# Approximate values from a learned model for real and hypothetical materials

Calculations on amorphous Se23Te77 with ML-r²SCAN with HSE06's shift (remark: a learned potential made the glass; this method failed a lab check) yield an estimated Tauc band gap of 0.56 eV.
With ML-r²SCAN+rVV10 with HSE06 band edges, we obtain for the interface between platinum(111) and Al2SiO5(001) an n-type Schottky barrier of 4.39 eV.
Calculations on TaMoN on GaSb(001) with ML-r²SCAN with HSE06 band edges (remark: this method failed a lab check) yield an n-type Schottky barrier of 0.39 eV.
Calculations on the aluminum arsenide/GaAsSb (6.25% Sb) heterojunction grown on InP(001) with ML-HSE06 with spin–orbit coupling (remark: this method failed a lab check) yield a valence band discontinuity ΔEv (positive if higher in the first layer) of -0.64 eV.